In place of calculations or measurements, all entries below give a machine-learned model's estimate of what the named method would yield. Some random noise has been added.

In the case of Rh(111)/La2SiO5(100) (X1 oxyorthosilicate structure) with Cl at an areal density of 10.5 nm^-2 between film and substrate (remark: not checked against measurements), the relaxed film-substrate work of separation from ML-r2SCAN is 0.5 J/m2.
ML-HSE06 pair binding energy (energy of the isolated neutral defects minus that of the neutral pair) for Al2O3 (C2/m) containing S occupying one O site and S on the O sublattice as nearest neighbours: about -1.2 eV.
The predicted minimum segregation energy (interface minus semiconductor interior, at the most favourable site) for interstitial Mn at the MoNi4/Si(111) interface (remark: an idealized interface), using ML-r2SCAN, is -1.5 eV.
For the Pd (fcc)/Si(110) interface with S at an interstitial site (remark: an idealized interface), the dopant segregation energy (positive if the dopant prefers the semiconductor interior to every interface site) at the ML-r2SCAN level of theory is about -2.2 eV.
